Machine-learning estimates, not calculations

Task: estimate the ML-r2SCAN+rVV10 result for a neodymium antimonide (100)/zirconium dihydride (101) junction.
Answer: separation work 1.23 J/m^2

Q: What does ML-r2SCAN+rVV10 give for a niobium monoboride (001)/BaAgP (10$\bar{1}$2) junction (remark: this method failed a lab check: work of separation)?
A: The separation work is 2.12 J/m^2.

Q: What does ML-r2SCAN+rVV10 give for a Co$_{2}$AlSi$_{2}$ (0001)/cesium (110) junction?
A: The separation work is 1.1 J/m^2.

Q: What does ML-r2SCAN+rVV10 give for a platinum diselenide (0001)/fcc cobalt (111) junction?
A: The separation work is 1.68 J/m^2.

Q: What does ML-r2SCAN+rVV10 give for an osmium (0001)/beryllium selenide (110) junction (remark: this method failed a lab check: work of separation)?
A: The separation work is 1.67 J/m^2.

Q: What does ML-r2SCAN+rVV10 give for a HfSiS (001)/thorium mononitride (100) junction?
A: The separation work is 2.04 J/m^2.

Q: What does ML-r2SCAN+rVV10 give for Pm-3m NdHg(111) on C2/m TaSb2(001)?
A: The separation work is 2.52 J/m^2.

Task: estimate the ML-r2SCAN+rVV10 result for a Ti$_{2}$GaC (0001)/Cs$_{2}$Se$_{3}$ (010) junction (remark: this method failed a lab check: work of separation).
Answer: separation work 1.9 J/m^2

Q: What does ML-r2SCAN+rVV10 give for a dititanium nitride (110)/yttrium fluorosulfide (0001) junction (remark: this method failed a lab check: work of separation)?
A: The separation work is 1.64 J/m^2.

Q: What does ML-r2SCAN+rVV10 give for a Nb$_{2}$Se (100)/cubic zinc sulfide (110) junction (remark: this method failed a lab check: work of separation)?
A: The separation work is 0.97 J/m^2.

Q: What does ML-r2SCAN+rVV10 give for a LaOS (110)/praseodymium oxyselenide (0001) junction?
A: The separation work is 0.86 J/m^2.

Task: estimate the ML-r2SCAN+rVV10 result for a titanium nitride (100)/copper gallium oxide (01$\bar{1}$2) junction (remark: this method failed a lab check: work of separation).
Answer: separation work 1.85 J/m^2

Task: estimate the ML-r2SCAN+rVV10 result for an aluminum (001) coating on N-terminated ditantalum nitride ($\bar{1}$2$\bar{1}$1) (ε-Fe2N type) (remark: this method has passed no lab check, and failed one on pairs that react).
Answer: ideal work of separation (W$_{sep}$) 2.75 J/m^2

Task: estimate the ML-r2SCAN+rVV10 result for I41/amd YSi2(001) on Pnma PtGe(001).
Answer: separation work 2.29 J/m^2

Task: estimate the ML-r2SCAN+rVV10 result for a dirhodium phosphide (110)/LaRu$_{2}$ (110) junction.
Answer: separation work 3.58 J/m^2

Q: What does ML-r2SCAN+rVV10 give for a tantalum disilicide (10$\bar{1}$1)/zinc fluoride (100) junction (remark: this method failed a lab check: work of separation)?
A: The separation work is 1.25 J/m^2.

Task: estimate the ML-r2SCAN+rVV10 result for a zirconium dihydride (101)/yttrium monosilicide (010) junction.
Answer: separation work 1.55 J/m^2

Task: estimate the ML-r2SCAN+rVV10 result for a ZrPtGe (100)/cubic tantalum nitride (100) junction.
Answer: separation work 2.72 J/m^2

Q: What does ML-r2SCAN+rVV10 give for a cobalt monosilicide (100)/Cu$_{3}$Sn (021) junction?
A: The separation work is 2.39 J/m^2.

Task: estimate the ML-r2SCAN+rVV10 result for a NdCd (100)/Ni$_{2}$In$_{3}$ (10$\bar{1}$0) junction.
Answer: separation work 2.84 J/m^2

Q: What does ML-r2SCAN+rVV10 give for a TiIr$_{3}$ (100)/SnF$_{3}$ (100) junction (remark: this method failed a lab check: work of separation)?
A: The separation work is 1.59 J/m^2.

Q: What does ML-r2SCAN+rVV10 give for C2/c Cu6Sn5(100) on F-43m AlAs(110) (remark: this method failed a lab check: work of separation)?
A: The separation work is 1.06 J/m^2.

Task: estimate the ML-r2SCAN+rVV10 result for a ScRh$_{3}$ (110)/perovskite calcium stannate (010) junction (remark: this method failed a lab check: work of separation).
Answer: separation work 2.71 J/m^2

Task: estimate the ML-r2SCAN+rVV10 result for a NbPd$_{3}$ (112)/iridium trifluoride (0001) junction (remark: this method failed a lab check: work of separation).
Answer: separation work 2.89 J/m^2

Task: estimate the ML-r2SCAN+rVV10 result for a titanium (0001) coating on divanadium carbide (110) (ζ-Fe2N type) (remark: this method has passed no lab check, and failed one on pairs that react).
Answer: ideal work of separation (W$_{sep}$) 4.89 J/m^2

Q: What does ML-r2SCAN+rVV10 give for a titanium carbide (100)/zinc thioaluminate (100) junction (remark: this method failed a lab check: work of separation)?
A: The separation work is 0.79 J/m^2.

Q: What does ML-r2SCAN+rVV10 give for a bcc tungsten (111)/dysprosium (10$\bar{1}$0) junction?
A: The separation work is 3.65 J/m^2.

Q: What does ML-r2SCAN+rVV10 give for a zirconium monosulfide (001)/YbIn (100) junction?
A: The separation work is 1.42 J/m^2.

Q: What does ML-r2SCAN+rVV10 give for a diyttrium carbide (0001)/diniobium carbide (201) junction?
A: The separation work is 2.8 J/m^2.

Task: estimate the ML-r2SCAN+rVV10 result for Pm-3m CoGa(110) on Cmcm NiB(010).
Answer: separation work 3.1 J/m^2

Task: estimate the ML-r2SCAN+rVV10 result for a triclinic HZO (001) [baddeleyite (001)]/sodium fluoride (100) junction.
Answer: separation work 0.78 J/m^2

Task: estimate the ML-r2SCAN+rVV10 result for a thallium antimony telluride (01$\bar{1}$2)/CuRhO$_{2}$ (01$\bar{1}$2) junction.
Answer: separation work 0.95 J/m^2